Surrogate-model predictions for known or invented materials:

TiSi2(111) [Fddd] on an orthorhombic Sr2Nb2O7(010) substrate by ML-r²SCAN+rVV10 → minimum atom–atom distance between film and substrate 1.73 Å
La6CoSn2S14 (P3) by ML-DFT-r2SCAN → stiffness matrix element C33 73 GPa
monoclinic In2Cu3La2 (C2/m) by ML-DFT-r2SCAN → stiffness matrix element C11 95 GPa
triclinic Mn5BaRb6Br18 (P-1) by ML-r²SCAN+U+rVV10 → MFA critical temperature Tc 39 K
Sr2TePtO6 (R-3) by ML-r²SCAN + spin-orbit coupling → conduction-band spin-splitting coefficient α 0.0000 eV Å
La5Si2Sb (I4/mcm) by ML-DFT-r2SCAN → formation energy with SOC -0.84 eV atom⁻¹
orthorhombic CaTeS3 (Pna21) by ML-r²SCAN and r²SCAN+rVV10 → maximum polar LO phonon wavenumber 376 cm^-1
rhombohedral BiFeO3(11-20) covered by tetragonal Ga2AsP(100) [zincblende (110)] by ML-r²SCAN+rVV10 with HSE06 band edges → band offset CBM(Ga2AsP) − CBM(BiFeO3) 0.44 eV
monoclinic WLaCa2O6 (C2/m) by ML-r²SCAN+U and HSE06 → intensity of the strongest infrared line 1675 km/mol
monoclinic Fe3SP4 (Pm) by ML-DFT-r2SCAN → best-axis ρλ 37.1 ×10⁻¹⁶ Ω m²
Sb(0001) on Y2Si2O7(111) (thortveitite structure) by ML-r²SCAN+rVV10 (remark: this method failed a lab check) → equilibrium contact angle 87 °
rhombohedral GaCdAsS (R3m), Co_As center, under the most favorable growth conditions for the defect by ML-r²SCAN with HSE06 band edges (remark: further charges may be stable) → formation energy at the VBM for charge state -1 2.62 eV